Estimates, from a fitted model

ML-estimated bulk modulus [GPa]:
barium phosphide (Ba3P2): 34.4
Al0.2Fe0.8O2H: 146
BaCaF4: 63
Ba2ReTeO6: 92
Sc2F3: 73
MgZn7S8: 75
Pr2Zr3Ni6Ge3Mo3: 144
CaOsO3 [#62]: 190
Fe0.65Mg1.35SiO4: 139
Cd8Au5O15F: 113
HgFe2Se4: 33.7
Cs2ZnF4: 28.9
divanadium hydride (V2H): 175
Cu2Bi2O7: 87
FeC6: 185
MnCoC2: 201